Surrogate-model predictions

Crystal  Space group  Case  Method  Result
diamond  -  beryllium interstitial paired with interstitial hydrogen  estimated HSE06  binding energy (positive if they attract) (Be_i(+1) + H_i(0) → Be_i–H_i(+1)) 1.36 eV
hexagonal La2O3  -  F-on-O substitution in the first coordination shell of Sc occupying one La site  ML-HSE06  binding energy for E_F pinned at mid-gap 0.22 eV
HfZrO4  Pc  B on the Hf site paired with a La_Hf substitution, an ordered alloy  ML-predicted HSE06  association energy for B_Hf(+1) + La_Hf(0) → B_Hf–La_Hf(+1) 1.6 eV
polar orthorhombic HfO2  -  Ta_Hf-Be_i complex  ML-HSE06  pair binding energy (Ta_Hf(0) + Be_i(0) → Ta_Hf–Be_i(0)) 0.54 eV
3C-SiC  -  substitutional N on the C site as a nearest neighbour of an extra Cl atom between lattice sites  ML-estimated HSE06  binding energy (positive if they attract) (N_C(+1) + Cl_i(+1) → N_C–Cl_i(+2)) -0.29 eV
diamond cubic Si  -  interstitial lithium beside a Cu_i interstitial  surrogate HSE06  charge-neutral pair binding energy 0.41 eV
wurtzite AlN  P63mc  complex of an empty Al lattice site and the Na-on-Al substitution at nearest-neighbour separation  ML-estimated HSE06  charge-conserving binding energy for Na_Al(-2) + v_Al(0) → Na_Al–v_Al(-2) 0.48 eV
zircon-type HfSiO4  -  first-neighbour pair formed by Hf at an interstitial site and Re substituting for Si  ML-HSE06  energy released by the reaction Re_Si(+2) + Hf_i(+4) → Re_Si–Hf_i(+6) -1.95 eV
wurtzite GaN  -  nearest-neighbor pair of substitutional manganese on the gallium sublattice and barium at a gallium site  ML-predicted HSE06  equilibrium binding energy at the valence band's top 0.17 eV
2H-WSe2  -  Fe_i interstitial next to an extra, interstitial Mn atom  ML-predicted HSE06  neutral complex dissociation energy 0.46 eV
tetragonal SrTiO3  -  La replacing a Ti atom paired with Zn substituting for Sr  estimated HSE06  binding energy, neutral complex from neutral partners 0.62 eV
zinc-blende ZnS  F-43m  Cd on Zn's site next to Ga on Zn's site  surrogate HSE06  binding energy of the pair in charge state -1 0.1 eV
wurtzite ZnO  -  Al_Zn-Mn_i complex  ML-predicted HSE06  pair binding energy at total charge +1 0.03 eV
ZnTe  F-43m  1NN complex of an interstitial F atom with the N_i defect  ML-predicted HSE06  binding energy of the -2 complex -0.13 eV
α-Al2O3  R-3c  Mn interstitial beside a B atom occupying an Al site  ML-predicted HSE06  binding energy for all-neutral constituents 1.48 eV
β-Ga2O3  -  complex of Se substituting for O and an extra, interstitial Cl atom  estimated HSE06  charge-conserving binding energy for Se_O(+4) + Cl_i(+1) → Se_O–Cl_i(+5) -0.67 eV